{"compound": "MgAcSrSbO6", "space_group": "Pc", "method": "ML-r2SCAN", "remark": "without LO-TO splitting", "maximum zone-center phonon frequency (no LO-TO splitting) [cm^-1]": 716}
{"compound": "GaInSe3", "space_group": "Cc", "method": "ML-HSEsol", "remark": "without LO-TO splitting", "maximum zone-center phonon frequency (no LO-TO splitting) [cm^-1]": 280}
{"compound": "Ca3GeS", "space_group": "Imma", "method": "ML-r2SCAN", "remark": "without LO-TO splitting", "maximum zone-center phonon frequency (no LO-TO splitting) [cm^-1]": 312}
{"compound": "ZnCrTiS4", "space_group": "Imma", "method": "ML-r2SCAN+rVV10", "remark": "without LO-TO splitting", "maximum zone-center phonon frequency (no LO-TO splitting) [cm^-1]": 399}
{"compound": "Ir14NiZn17La10", "space_group": "Pmm2", "method": "ML-r2SCAN", "remark": "without LO-TO splitting", "maximum zone-center phonon frequency (no LO-TO splitting) [cm^-1]": 234}
{"compound": "SnSr3OSe4", "space_group": "Pna21", "method": "ML-r2SCAN", "remark": "without LO-TO splitting", "maximum zone-center phonon frequency (no LO-TO splitting) [cm^-1]": 480}
{"compound": "Ga2AlAsSe3", "space_group": "Cm", "method": "ML-r2SCAN+rVV10", "remark": "without LO-TO splitting", "maximum zone-center phonon frequency (no LO-TO splitting) [cm^-1]": 409}
{"compound": "CuRhBa", "space_group": "Imma", "method": "ML-r2SCAN", "remark": "without LO-TO splitting", "maximum zone-center phonon frequency (no LO-TO splitting) [cm^-1]": 209}
{"compound": "RbNa2Cu3As2", "space_group": "R-3m", "method": "ML-r2SCAN", "remark": "without LO-TO splitting", "maximum zone-center phonon frequency (no LO-TO splitting) [cm^-1]": 285}
{"compound": "SnHfF6", "space_group": "Cc", "method": "ML-r2SCAN", "remark": "without LO-TO splitting", "maximum zone-center phonon frequency (no LO-TO splitting) [cm^-1]": 609}
{"compound": "Cs2LiMnF6", "space_group": "I4/mmm", "method": "ML-r2SCAN+U", "remark": "without LO-TO splitting", "maximum zone-center phonon frequency (no LO-TO splitting) [cm^-1]": 561}
{"compound": "C4Ag6ClInN2", "space_group": "Pca21", "method": "ML-r2SCAN+rVV10", "remark": "without LO-TO splitting", "maximum zone-center phonon frequency (no LO-TO splitting) [cm^-1]": 1849}
{"compound": "V10Sc4Gd6O35", "space_group": "C2", "method": "ML-r2SCAN", "remark": "without LO-TO splitting", "maximum zone-center phonon frequency (no LO-TO splitting) [cm^-1]": 819}
{"compound": "HfMgY2O6", "space_group": "P21/c", "method": "ML-r2SCAN", "remark": "without LO-TO splitting", "maximum zone-center phonon frequency (no LO-TO splitting) [cm^-1]": 686}
{"compound": "C3H6BrLiN2", "space_group": "P21/c", "method": "ML-r2SCAN+rVV10", "remark": "without LO-TO splitting", "maximum zone-center phonon frequency (no LO-TO splitting) [cm^-1]": 3434}
{"compound": "TaMg3O5", "space_group": "Cm", "method": "ML-r2SCAN+U", "remark": "without LO-TO splitting", "maximum zone-center phonon frequency (no LO-TO splitting) [cm^-1]": 753}
{"compound": "FeAs2", "space_group": "Pnnm", "method": "ML-r2SCAN", "remark": "without LO-TO splitting", "maximum zone-center phonon frequency (no LO-TO splitting) [cm^-1]": 338}
{"compound": "SrLu2ZrO6", "space_group": "R3", "method": "ML-r2SCAN", "remark": "without LO-TO splitting", "maximum zone-center phonon frequency (no LO-TO splitting) [cm^-1]": 660}
{"compound": "Ti4BaSi2S7NO5", "space_group": "P21", "method": "ML-r2SCAN+U", "remark": "without LO-TO splitting", "maximum zone-center phonon frequency (no LO-TO splitting) [cm^-1]": 1106}
{"compound": "AgIn3B2Se8", "space_group": "P-42m", "method": "ML-r2SCAN+rVV10", "remark": "without LO-TO splitting", "maximum zone-center phonon frequency (no LO-TO splitting) [cm^-1]": 623}
{"compound": "Ca2SiTe4", "space_group": "P21/m", "method": "ML-HSE06", "remark": "without LO-TO splitting", "maximum zone-center phonon frequency (no LO-TO splitting) [cm^-1]": 377}
{"compound": "Na3KSeS4", "space_group": "C2/m", "method": "ML-r2SCAN+rVV10", "remark": "without LO-TO splitting", "maximum zone-center phonon frequency (no LO-TO splitting) [cm^-1]": 391}
{"compound": "AlTaP2O12Se", "space_group": "Cc", "method": "ML-r2SCAN", "remark": "without LO-TO splitting", "maximum zone-center phonon frequency (no LO-TO splitting) [cm^-1]": 1237}
{"compound": "PuLa3Rb3O8", "space_group": "R-3m", "method": "ML-r2SCAN", "remark": "without LO-TO splitting", "maximum zone-center phonon frequency (no LO-TO splitting) [cm^-1]": 505}